Surrogate-model predictions

| compound | case | method | remark | result |
|---|---|---|---|---|
| monoclinic HfO2 | vacancy on the Hf sublattice next to substitutional Lu on the Hf site | surrogate HSE06 | - | complex binding energy, Lu_Hf(-1) + v_Hf(0) → Lu_Hf–v_Hf(-1) 0.25 eV |
| 4H-SiC | B in place of one C atom paired with Zn at a C site | ML-estimated HSE06 | shallow levels aren't counted | (+1/0) level measured from the valence band maximum 0.82 eV |